A fitted model's guesses for known or invented materials:

Crystal & Symmetry & Method & Average acoustic velocity [km/s] \\
\hline
CaScGaPd$_5$ & P31m, No. 157 & ML-r²SCAN & 2.21 \\